The numbers that follow are not calculations or measurements: all are machine-learned estimates of what the specified method would give. Some random noise has been added.

The ML-estimated r2SCAN result for the segregation energy (best interface site versus semiconductor bulk, negative values favour pile-up) of the Er5Si3 (Mn5Si3 type)/SiGe(001) interface with the S_i defect (remark: an idealized interface) is -6.1 eV.
With ML-estimated r2SCAN, the relaxed interfacial work of separation for Al3Sc(111) deposited over 3.5e14 atoms/cm² of Al on C49-type TiSi2(010) (remark: not checked against measurements) is 1.6 J/m2.
Note that the ML-estimated HSE06 trap binding energy (last interstitial only, all species neutral, positive if trapped) for Ge containing an extra S atom between lattice sites attached to a vacancy with three Si on neighbouring lattice sites is 3.6 eV.
The neutral-state binding energy for a defect pair in monolayer WSe2 with an adsorbed Hf atom next to one Pd atom adsorbed on the sheet, according to ML-estimated HSE06, is about 2.72 eV.
For the Ca-on-Si substitution immediately neighbouring a single Si vacancy in silicon, the ML-estimated HSE06 neutral binding energy (referenced to the two isolated neutral defects, positive if pairing is favoured) is 3.1 eV.
[ML-estimated r2SCAN] The segregation energy (energy change on moving the dopant from inside the semiconductor to its most stable interface site) for substitutional As on the Ge site at the Ta5Si3/Ge(001) interface (remark: an idealized interface) is about -1.3 eV.
Using ML-estimated HSE06, we find that the defect-defect binding energy for a single Nb interstitial adjacent to Co at a site normally held by Si in SiGe, ordered as zinc blende (the real alloy is random) (remark: all defects neutral) is about 2.3 eV.
Note that the ML-estimated r2SCAN segregation energy (dopant energy at the best interface site minus that inside the semiconductor) for interstitial Ta at an interface site in the Li/Ge(111) stack (remark: an idealized interface) is about -2.4 eV.
In this work, the interstitial trapping energy for germanium containing one O atom in an interstitial position attached to a vacant site bordered by one Al in substitutional positions (remark: all defects neutral) at the ML-estimated HSE06 level is 2.2 eV.
The ML-estimated r2SCAN prediction for the interfacial dopant segregation energy of a substitutional As atom at the plane of contact between Nb3Ga2 (relaxed from COD 1523839) and Si(110) (remark: an idealized interface) is -0.5 eV.
This section concerns a dopant-vacancy complex of composition BeV in silicon after capturing a single C interstitial, whose trapping energy (energy released when the neutral cluster binds one more neutral interstitial) in ML-estimated HSE06 is 5.7 eV.
